According to an ML model of a dielectric-dependent hybrid + spin-orbit coupling, the β-Ga2O3/β-Ga0.75Al1.25O3 interface grown on β-Ga2O3(−201) (remark: this method failed a lab check) has a conduction band offset Ec(β-Al1.25Ga0.75O3) − Ec(β-Ga2O3) of 1.0 eV.
At the ML-r2SCAN with HSE06 band edges level, a vacant Te site in Bi4SiTe7 (#164) (in the growth that favours it most) (remark: further charges may be stable) shows a defect formation energy E^f for a mid-gap Fermi level of 1.2 eV.
According to ML-r2SCAN, SrZn4O5 (#156) has an average linear thermal expansivity at room temperature of 6 ppm/°C.
At the ML-r2SCAN+rVV10 level, bilayer MgThBr6 (remark: this method failed a lab check) shows a work of adhesion of 0.28 J/m^2.
According to ML-r2SCAN, Ti6NbNi5 (Cmmm) has a free-carrier plasma frequency of 3.1 eV.
At the ML-r2SCAN+rVV10 level, NiAl(110) on LiNbO3(11−20) (lithium niobate structure) (remark: this method failed a lab check) shows an interfacial work of separation of 1.1 J/m^2.
According to ML-r2SCAN+rVV10 with HSE06 band edges, S on Cs's site in CsGaSnS4 (P2/c) (in the growth that favours it most) (remark: further charges may be stable) has a defect formation energy E^f for a mid-gap Fermi level of 1.4 eV.
At the ML-HSE06 level, GaPdNbTe3 (#11) shows a predicted energy gap of 0.0 eV.
At the ML-r2SCAN, from the Fermi surface level, AgPdIrO4 (#74) shows a direction-averaged plasma frequency of 1.3 eV.
According to ML-HSEsol, CaCu23Be6Se30 (#1) has an enthalpy of formation of -0.4 eV per atom.
At the ML model of a dielectric-dependent hybrid + spin-orbit coupling level, the β-Al1.25In0.25Ga0.5O3/β-AlGa0.5In0.5O3 interface grown on β-AlIn0.25Ga0.75O3(001) (remark: this method failed a lab check) shows a valence band offset Ev(β-Al1.25In0.25Ga0.5O3) − Ev(β-AlIn0.5Ga0.5O3) of -0.3 eV.
According to ML-r2SCAN, Y5Fe4In2 (#65) has a predicted energy gap of 0.0 eV.
At the ML-r2SCAN level, the Ba3Sr/a-Al2O3 interface, with 7 interfacial O atoms per nm² (remark: a learned potential made the glass) shows a rigid work of separation of 2.4 J/m^2.
At the ML-r2SCAN level, Fe0.47Co0.17La0.16P0.2 metallic glass (remark: a learned potential made the glass) shows a ρ of 6.8 g/cc.
According to ML-r2SCAN+rVV10, RbCrGa12Si3Te23 (#7) has a hole effective mass of 3.2 m_0.
At the ML-r2SCAN with HSE06's shift level, amorphous hafnium tellurium zirconium lanthanum oxynitride (Te/(Hf+Te+Zr+La) = 0.2, Zr/(Hf+Te+Zr+La) = 0.08, La/(Hf+Te+Zr+La) = 0.04, N/(N+O) = 0.22) (remark: a learned potential made the glass; this method failed a lab check) shows a predicted optical gap E_opt from Tauc extrapolation of 3.4 eV.